Estimates from a network trained on simulations for real and hypothetical materials (not simulated directly).

monoclinic Mg<sub>3</sub>Hg<sub>3</sub>Cs<sub>4</sub>Si<sub>2</sub>Se<sub>12</sub> (space group C2/c) | ML-DFT-r2SCAN | predicted energy band gap: 2.02 eV
amorphous B–La–O (32.8 at.% B, 7.2 at.% La and 60 at.% O) | ML-r²SCAN+rVV10 (remark: a learned potential made the glass) | Young's modulus (Y): 56 GPa
amorphous GeSiAsSeS (atomic ratio Ge:Si:As:Se:S = 19:10:18:37:16) | ML-DFT-HSE06 (remark: a learned potential made the glass) | predicted electronic band gap ignoring tail states: 2.25 eV
WSe<sub>2</sub>(0001) (P6<sub>3</sub>/mmc) on TaN(10-11) (P-6m2), fit 2 | ML-r²SCAN+rVV10 (remark: this method failed a lab check) | work of separation: 1.59 J m⁻²
rhombohedral ordered Li<sub>2</sub>Se<sub>0.25</sub>S<sub>0.75</sub> (space group R32), S self-interstitial | ML-DFT-HSE06 (remark: further charges may be stable) | ε(0/−1) − E<sub>v</sub>: 2.79 eV
orthorhombic Rh<sub>3</sub>Cs<sub>2</sub>S<sub>4</sub> (space group Fmmm) | ML-DD-r²SCANH with spin-orbit coupling | predicted energy band gap: 1.97 eV
orthorhombic Re<sub>5</sub>WZr<sub>2</sub>Y (space group Cmcm), (010) surface | ML-DFT-r2SCAN | E<sub>vac</sub> − E<sub>F</sub>: 3.46 eV
monoclinic AgSbTe<sub>3</sub> (space group P2<sub>1</sub>/m), (10-1) surface | ML-r²SCAN+rVV10 | surface energy σ: 0.27 J m⁻²